Estimated by a model fitted to DFT

{"formula": "SiGe", "sg": "F-43m", "case": "Cr(i) [0], ordered zinc-blende", "xc": "ML-predicted r2SCAN", "migration barrier [eV]": 0.77}
{"formula": "In2O3", "sg": "Ia-3", "case": "interstitial C [+4], bixbyite", "xc": "ML-predicted r2SCAN", "migration barrier [eV]": 1.76}
{"formula": "Al2O3", "sg": "R-3c", "case": "interstitial Mo atom, q = +4, corundum", "xc": "ML-predicted HSE06", "migration barrier [eV]": 3.74}
{"formula": "ZnSe", "sg": "F-43m", "case": "S_i, q = 0, zinc-blende", "xc": "ML-predicted r2SCAN", "migration barrier [eV]": 0.66}
{"formula": "CdTe", "sg": "F-43m", "case": "interstitial N atoms carrying total charge -1, zinc-blende", "xc": "ML-r2SCAN", "long-range migration barrier [eV]": 0.9}
{"formula": "La2O3", "sg": "P-3m1", "case": "substitutional P on the La sublattice diffusing with a La vacancy in the -1 charge state, hexagonal", "xc": "estimated HSE06", "migration enthalpy [eV]": 2.42}
{"formula": "SiC", "sg": "P63mc", "case": "vacancy-mediated Cd_Si (V_Si partner) with charge -2, 4H", "xc": "ML-estimated HSE06", "rate-limiting migration barrier [eV]": 3.97}
{"formula": "GaN", "sg": "P63mc", "case": "interstitial S atom, q = -2, wurtzite", "xc": "estimated r2SCAN", "migration energy [eV]": 1.29}
{"formula": "AlAs", "sg": "F-43m", "case": "Ta_Al with a neighbouring V_Al [-4], zinc-blende", "xc": "surrogate r2SCAN", "migration barrier [eV]": 2.11}
{"formula": "zinc-blende BAs", "case": "Ta atom at an interstitial site with charge +1", "xc": "ML-r2SCAN", "long-range migration barrier [eV]": 2.73}
{"formula": "SnO", "case": "Pd on interstitial sites, q = 0, tetragonal", "xc": "estimated r2SCAN", "hopping barrier for long-range diffusion [eV]": 0.72}
{"formula": "GeO2", "case": "Ag atom at an interstitial site with charge +2, α-quartz", "xc": "surrogate r2SCAN", "energy barrier for diffusion (excluding formation) [eV]": 0.25}
{"formula": "ZrO2", "sg": "P42/nmc", "case": "iodine hopping via vacancies, tetragonal, on O's site, paired with a vacancy of O, charge +3", "xc": "surrogate r2SCAN", "migration enthalpy [eV]": 2.73}
{"formula": "LaAlO3", "case": "interstitial Fe atom carrying total charge 0, rhombohedral", "xc": "ML-estimated r2SCAN", "migration barrier [eV]": 1.28}
{"formula": "Y3Al5O12", "sg": "Ia-3d", "case": "interstitial Ru diffusion, garnet, charge +4", "xc": "ML-HSE06", "migration barrier [eV]": 1.48}
{"formula": "ZnS", "sg": "F-43m", "case": "Ta_Zn-V_Zn pair in the -1 charge state, zinc-blende", "xc": "ML-predicted r2SCAN", "migration energy [eV]": 1.63}
{"formula": "bulk 2H-MoS2", "case": "+2 state of the interstitial Ru atom", "xc": "ML-HSE06", "migration barrier [eV]": 1.39}
{"formula": "Ge", "case": "Fe on the Ge site paired with a Ge vacancy, q = +3, diamond-cubic", "xc": "ML-r2SCAN", "long-range migration barrier [eV]": 1.19}
{"formula": "Pt", "sg": "Fm-3m", "case": "vacancy-mediated Re_Pt (V_Pt partner), fcc", "xc": "surrogate r2SCAN", "migration barrier [eV]": 1.74}
{"formula": "Au", "sg": "Fm-3m", "case": "Ga on the Au site paired with a Au vacancy, fcc", "xc": "ML-predicted r2SCAN", "energy barrier for diffusion (excluding formation) [eV]": 0.56}
{"formula": "C", "case": "mobile interstitial Te carrying total charge 0, diamond-cubic", "xc": "ML-estimated r2SCAN", "long-range migration barrier [eV]": 6.05}
{"formula": "Cu2O", "case": "+3 state of mobile interstitial Lu, cuprite", "xc": "ML-r2SCAN", "hopping barrier for long-range diffusion [eV]": 1.03}
{"formula": "InP", "sg": "F-43m", "case": "Y interstitial, q = +3, zinc-blende", "xc": "surrogate HSE06", "migration barrier [eV]": 1.75}
{"formula": "rock-salt TaC", "case": "substitutional Cu on the C sublattice diffusing with a C vacancy", "xc": "ML-predicted r2SCAN", "migration barrier [eV]": 3.89}